Surrogate-model predictions

ML-estimated r²SCAN+rVV10 gives orthorhombic barium carbonate (101) with a cubic strontium oxide (100) overlayer an ideal work of separation (W_sep) of 0.51 J/m².
ML-estimated r²SCAN+rVV10 predicts that tetragonal lanthanum copper oxyselenide (100) with a face-centered cubic palladium (111) overlayer (remark: this method failed a lab check: work of separation) has an ideal work of separation (W_sep) of 1.72 J/m².
ML-estimated r²SCAN+rVV10 predicts that P63/mmc TiSe(10-10) on I41/amd ScVO4(101) (remark: this method failed a lab check: work of separation) has an ideal work of separation (W_sep) of 0.63 J/m².
ML-estimated r²SCAN+rVV10 gives orthorhombic HfGeTe₄ (010) with a hexagonal YGa₂ (10-11) overlayer (remark: this method failed a lab check: work of separation) an ideal work of separation (W_sep) of 0.85 J/m².
ML-estimated r²SCAN+rVV10 gives monoclinic scandium tantalate (110) with an orthorhombic cadmium diphosphide (100) overlayer an ideal work of separation (W_sep) of 0.48 J/m².
ML-estimated r²SCAN+rVV10 predicts that monoclinic ditellurium pentoxide (100) with a hexagonal niobium diboride (0001) overlayer (remark: this method failed a lab check: work of separation) has an ideal work of separation (W_sep) of 4.21 J/m².
ML-estimated r²SCAN+rVV10 gives monoclinic tantalum diarsenide (20-1) with a hexagonal Ti₂AlC (0001) overlayer an ideal work of separation (W_sep) of 4.35 J/m².
ML-estimated r²SCAN+rVV10 predicts that hexagonal tantalum diboride (10-11) with an orthorhombic divanadium carbide (010) overlayer has an ideal work of separation (W_sep) of 4 J/m².
ML-estimated r²SCAN+rVV10 gives rhombohedral RbLuS₂ (10-11) with a cubic tantalum nitride (100) overlayer (remark: this method failed a lab check: work of separation) an ideal work of separation (W_sep) of 0.59 J/m².
ML-estimated r²SCAN+rVV10 predicts that rock-salt nickel oxide (100) with an orthorhombic Sr₂In₂O₅ (100) overlayer has an ideal work of separation (W_sep) of 1.25 J/m².
ML-estimated r²SCAN+rVV10 predicts that rhombohedral trinickel diselenide (10-11) with a tantalum nitride (10-10) [P-62m] overlayer has an ideal work of separation (W_sep) of 2.42 J/m².
ML-estimated r²SCAN+rVV10 gives cubic zirconia (111) with a monoclinic Pt₃Si (110) overlayer (remark: this method failed a lab check: work of separation) an ideal work of separation (W_sep) of 1.17 J/m².
ML-estimated r²SCAN+rVV10 gives titanium nitride (001) in contact with wolframite-structured zinc tungstate (010) (remark: this method failed a lab check: a work of adhesion's change between two substrates) a separation work of 0.93 J/m².
ML-estimated r²SCAN+rVV10 gives I4/mmm TaNi2(112) on Pa-3 ZnSe2(100) (remark: this method failed a lab check: work of separation) an ideal work of separation (W_sep) of 3.54 J/m².
ML-estimated r²SCAN+rVV10 gives tetragonal molybdenum dioxide (101) with a L12 ThRh₃ (111) overlayer an ideal work of separation (W_sep) of 2.79 J/m².
ML-estimated r²SCAN+rVV10 gives trigonal magnesium antimonide (0001) with a cubic lead telluride (111) overlayer an ideal work of separation (W_sep) of 0.89 J/m².